Estimates, from a fitted model

# ML-estimated Young's modulus [gigapascals]; ML-estimated Debye temperature θ_D [kelvins]; ML-estimated highest phonon frequency [wavenumbers]; ML-estimated volume per atom [Å³]; ML-estimated bulk modulus B [GPa]
Ti0.55Ta0.132Nb0.308V0.01C (Fm-3m) | 501 780 720 10.68 271
Ir0.85Mo0.15 | 522 420 210 14.28 344
Nb0.7Ni2.3 (P63/mmc) | 237 400 270 12.17 213
C5 Hf1 Nb1 Ta1 V1 Zr1 | 455 600 720 11.45 258
Al2 Pr2 S7 Sr1 | 76 310 460 22.6 59
Ni0.7Au0.3 | 160 290 260 12.80 179
Ag1 Nd1 P1 | 113 290 260 21.4 83
Ga3Co0.95Cu0.05 | 166 380 310 15.63 104
Al8 Ba4 Ge15 | 73 270 350 23.3 57
Y2AlNi9 | 181 410 330 13.74 147
Zr0.97Al0.03N0.935 | 384 580 530 12.03 235
Ge1 Se4 Tc1 | 53 200 330 22.6 37.3
Nd0.9In0.1Sc0.9Sb | 98 250 220 26.5 68
Al2 C2 Sr1 (P-3m1) | 234 650 600 14.12 118
Sm1.2Pr0.8H5 | 110 380 1300 11.97 69
Co5 Si2 | 229 470 400 10.88 220
Au2 B3 | 157 310 970 11.26 178
Pt2.9Ni1.1 | 227 290 220 14.04 255
Al1 Ge4 H12 Li1 | 20.0 260 2100 13.55 11.7
Fe0.98Co0.02Pt | 232 310 230 13.72 217
Zr3Ge0.14Si0.86C2 | 288 580 620 14.88 169
C0.1392HfSi0.8548 | 256 400 530 16.42 165
Eu2 Nb1 Nd1 O7 | 182 410 780 13.85 141
In1 N2 | 212 460 1100 11.79 165
C1 Gd1 Ge1 Ir2 (Cmcm) | 175 240 630 15.47 177